monoclinic SmSbS3 [#14] / ML-r2SCAN+rVV10, quasi-harmonic to first order / αV/3 at 300 K (r2SCAN) 12.6 10⁻⁶/K
orthorhombic Ge4Te9 [#29] / ML-r2SCAN+D4 / estimated band gap 0.83 eV
orthorhombic RuAl3N8 [#71], (010)-oriented surface / ML-RPBE / Ead of H using RPBE -0.24 eV
Ba3Y3H3Se4S2 [P31m] / ML-HSE06 / estimated band gap 2.84 eV
SrCa2Ag3Ir3F18 [P-31c] / ML-r2SCAN / estimated band gap 2.12 eV
KErTe2(10-14) with a cubic ZnS(110) overlayer / ML-r2SCAN+rVV10 (remark: this method failed a lab check) / work of separation (WoS) 0.39 J m⁻²
FrFe2S3 [Cmcm], N on S's site / ML-HSE06 (remark: further charges may be stable) / (-/0) acceptor level above the valence band 1.08 eV
tetragonal Y2CeH6 [#139], (001)-oriented surface / ML-r2SCAN / E_vac − EF 2.64 eV